According to ML-DFT-r2SCAN, K2CsInSb2 (space group Cmce) has an optical dielectric constant calculated with r2SCAN of 7.2.
According to ML-DFT-HSE06, RbC4O3N2H4I (space group P21/c) has an estimated bandgap of 4.0 eV.
According to ML-r2SCAN+rVV10 with HSE06 band edges, monolayer SnO on TaN(100) (remark: this method failed a lab check) has an electron Schottky barrier of 1.5 eV.
According to ML-r2SCAN+rVV10, triclinic Ge7InNb21Te2V7 (space group P1, No. 1) has a bulk modulus B_0 of 178 GPa.